Machine-learning estimates, not calculations

Crystal  Functional  Remark  Work of separation [J/m²]
film of Be (0001) on rutile-structured TiO₂ (101)  ML-r2SCAN+rVV10  this method failed a lab check: a work of adhesion's change between two substrates  1.67
ScSi (010)/NiAl (111) junction  ML-r2SCAN+rVV10  -  3.28
YAg (110)/Ba₂NF (101̄4) junction  ML-r2SCAN+rVV10  this method failed a lab check: work of separation  1.17
Pa-3 PtP2(100) on I41/a BaWO4(001)  ML-r2SCAN+rVV10  -  0.84
SrY₂O₄ (001)/InAs (110) junction  ML-r2SCAN+rVV10  -  0.67
FeSn (101̄0)/Ag₃Sn (100) junction  ML-r2SCAN+rVV10  -  1.72
Sr(001) on C-ended Ti3AlC(001) (antiperovskite structure)  ML-r2SCAN+rVV10  this method has passed no lab check, and failed one on pairs that react  1.44
film of Pt (001) on YB₆ (111)  ML-r2SCAN+rVV10  this method has passed no lab check, and failed one on pairs that react  3.63
Pm-3m NdCd(110) on R-3c LaCuO3(01-12)  ML-r2SCAN+rVV10  -  5.43
In (110)/NdGaO₃ (110) junction  ML-r2SCAN+rVV10  this method failed a lab check: work of separation  0.74
PrB₆ (111)/MoN (112̄0) junction  ML-r2SCAN+rVV10  -  2.77
Ti₂AlC (0001)/Ca (110) junction  ML-r2SCAN+rVV10  -  1.84
Nb (110)/BaNiO₃ (112̄0) junction  ML-r2SCAN+rVV10  this method failed a lab check: work of separation  4.73
film of Y (0001) on LiGaO₂ (100)  ML-r2SCAN+rVV10  this method failed a lab check: a work of adhesion's change between two substrates  2.7
In (110)/Ti₃AlC (100) junction  ML-r2SCAN+rVV10  -  2.05
HfTe₅ (010)/NaYS₂ (0001) junction  ML-r2SCAN+rVV10  this method failed a lab check: work of separation  0.32